A fitted model's guesses for materials that may not exist.

Crystal, Method, Remark, Young's modulus of elasticity [GPa]
InMgSnZnOx glass (In:Mg:Sn:Zn = 63:17:13:7), ML-r2SCAN+rVV10, a learned potential made the glass, 113
"Al-Si-O-N glass (cation ratio Al:Si = 64:36, N/(N+O) = 0.32)", ML-r2SCAN+rVV10, a learned potential made the glass, 166
"non-crystalline Co–Bi–B (52 at.% Co, 22 at.% Bi and 26 at.% B)", ML-r2SCAN, a learned potential made the glass; the modulus is about 15% above a fully relaxed glass's, 82
"Si-B-O-N glass (cation ratio Si:B = 53:47, N/(N+O) = 0.11)", ML-r2SCAN+rVV10, a learned potential made the glass, 52
amorphous Ge64Co36 oxide, ML-r2SCAN+rVV10, a learned potential made the glass, 57
amorphous Au66Y26Zr8 oxide, ML-r2SCAN+rVV10, a learned potential made the glass, 70
"non-crystalline Ni–Ti–Fe (43 at.% Ni, 32 at.% Ti and 25 at.% Fe)", ML-r2SCAN, a learned potential made the glass; the modulus is about 15% above a fully relaxed glass's, 122
"In–As–S glass (13 at.% In, 47 at.% As and 40 at.% S)", ML-r2SCAN+rVV10, a learned potential made the glass, 27
amorphous Si93B7 oxynitride with 50% N, ML-r2SCAN+rVV10, a learned potential made the glass, 155
PGaBaOx glass (P:Ga:Ba = 74:14:12), ML-r2SCAN+rVV10, a learned potential made the glass, 45
"Zr-Al-B-O-N glass (cation ratio Zr:Al:B = 75:14:11, N/(N+O) = 0.55)", ML-r2SCAN+rVV10, a learned potential made the glass, 148
"Ge–Si–Te glass (6 at.% Ge, 30 at.% Si and 64 at.% Te)", ML-r2SCAN+rVV10, a learned potential made the glass, 18
amorphous H88Ti12 oxynitride with 7% N, ML-r2SCAN+rVV10, a learned potential made the glass, 58
amorphous Ga49Li26Hf16Sb9 oxide, ML-r2SCAN+rVV10, a learned potential made the glass, 110
Zn-In-Ga-O glass (cation ratio Zn:In:Ga = 42:33:25), ML-r2SCAN+rVV10, a learned potential made the glass, 101
TaTiYOx glass (Ta:Ti:Y = 50:35:15), ML-r2SCAN+rVV10, a learned potential made the glass, 103